Estimated by a model fitted to DFT

[ML-predicted r²SCAN+rVV10] cubic NiAl(110)/hexagonal La10Si8O3(10-10) stack: work of interfacial separation = 2.12 J m-2
[ML-predicted r²SCAN+rVV10] rhombohedral RbLuSe2(0001)/trigonal Pd3P2S8(0001) stack: work of interfacial separation = 0.56 J m-2
[ML-predicted r²SCAN+rVV10] P63/mmc Pt2Si3(0001) on P213 RuSi(100) (remark: this method failed a lab check: work of separation): work of interfacial separation = 3.16 J m-2
[ML-predicted r²SCAN+rVV10] rhombohedral MgTiO3(01-12)/cubic Si(110) stack: work of interfacial separation = 1.59 J m-2
[ML-predicted r²SCAN+rVV10] cubic LaRh2(111)/rosiaite-type PbSb2O6(11-20) stack (remark: this method failed a lab check: work of separation): work of interfacial separation = 2.68 J m-2
[ML-predicted r²SCAN+rVV10] hexagonal Cd(10-11)/cubic HoTl(110) stack: work of interfacial separation = 1.63 J m-2
[ML-predicted r²SCAN+rVV10] α-V2C(110)/tetragonal MoO2(100) stack: work of interfacial separation = 3.96 J m-2
[ML-predicted r²SCAN+rVV10] Heusler Co2FeGa(111)/trigonal Ag2F(10-10) stack: work of interfacial separation = 2.42 J m-2
[ML-predicted r²SCAN+rVV10] tetragonal ZrO2(100)/tetragonal BiOF(001) stack: work of interfacial separation = 0.78 J m-2
[ML-predicted r²SCAN+rVV10] Fm-3m Ni(110) on Fm-3m Th(111): work of interfacial separation = 4.27 J m-2
[ML-predicted r²SCAN+rVV10] monoclinic As2Te3(001)/orthorhombic SrCaGe(001) stack: work of interfacial separation = 1.3 J m-2
[ML-predicted r²SCAN+rVV10] orthorhombic NiSi(001)/tetragonal Nb3Si2(110) stack: work of interfacial separation = 4.2 J m-2
[ML-predicted r²SCAN+rVV10] Pbcn Mo2C(111) on P2/c GdTaO4(11-1) (remark: this method failed a lab check: work of separation): work of interfacial separation = 1.94 J m-2
[ML-predicted r²SCAN+rVV10] TaN(10-10) [P-62m]/rhombohedral InF3(01-12) stack (remark: this method failed a lab check: work of separation): work of interfacial separation = 2.81 J m-2
[ML-predicted r²SCAN+rVV10] rock-salt MgO(100)/hexagonal LaSeF(10-10) stack: work of interfacial separation = 0.49 J m-2
[ML-predicted r²SCAN+rVV10] cubic Na2Se(110)/tetragonal Cu2HgSiTe4(110) stack: work of interfacial separation = 0.67 J m-2
[ML-predicted r²SCAN+rVV10] cubic CoGa(110)/β-TeO3(12-32) stack (remark: this method failed a lab check: work of separation): work of interfacial separation = 2.52 J m-2
[ML-predicted r²SCAN+rVV10] Pm-3m Ti3AlC(111) on Cmcm Ca3VN3(010) (remark: this method failed a lab check: work of separation): work of interfacial separation = 1.85 J m-2
[ML-predicted r²SCAN+rVV10] F-43m InP(100) on Fm-3m MgS(100): work of interfacial separation = 0.45 J m-2
[ML-predicted r²SCAN+rVV10] bcc Nb(110)/tetragonal WSi2(001) stack: work of interfacial separation = 4.46 J m-2
[ML-predicted r²SCAN+rVV10] bcc Li(110)/anti-Ruddlesden–Popper Ca4Bi2O(001) stack (remark: this method failed a lab check: work of separation): work of interfacial separation = 0.66 J m-2
[ML-predicted r²SCAN+rVV10] Fm-3m ThSe(100) on I-4 Cu2ZnSnSe4(100) (remark: this method failed a lab check: work of separation): work of interfacial separation = 1.29 J m-2
[ML-predicted r²SCAN+rVV10] monoclinic HfS3(001)/orthorhombic RuP2(010) stack: work of interfacial separation = 0.4 J m-2
[ML-predicted r²SCAN+rVV10] I4/mmm WSi2(110) on Cmcm CaAg(111): work of interfacial separation = 2.13 J m-2
[ML-predicted r²SCAN+rVV10] orthorhombic Ta3S2(010)/C49 ZrSi2(010) stack: work of interfacial separation = 1.52 J m-2
[ML-predicted r²SCAN+rVV10] pyrochlore Bi2Ru2O7(111)/orthorhombic Cu2GeTe3(101) stack: work of interfacial separation = 1.27 J m-2
[ML-predicted r²SCAN+rVV10] fcc Al(111)/cubic LaPd3(111) stack: work of interfacial separation = 2.55 J m-2
[ML-predicted r²SCAN+rVV10] hexagonal La(0001)/hexagonal Tm(0001) stack: work of interfacial separation = 2.1 J m-2
[ML-predicted r²SCAN+rVV10] bcc W(111)/MoSi2-type OsAl2(001) stack (remark: this method failed a lab check: work of separation): work of interfacial separation = 3.95 J m-2
[ML-predicted r²SCAN+rVV10] hexagonal Sc2O2S(0001)/orthorhombic KO(111) stack: work of interfacial separation = 0.36 J m-2
[ML-predicted r²SCAN+rVV10] tetragonal Mo3B2(201)/rock-salt MgO(100) stack (remark: this method failed a lab check: work of separation): work of interfacial separation = 0.88 J m-2
[ML-predicted r²SCAN+rVV10] P63/mmc Cd(0001) on P-4m2 InGaSb2(100) [zincblende (110)] (remark: this method failed a lab check: work of separation): work of interfacial separation = 0.68 J m-2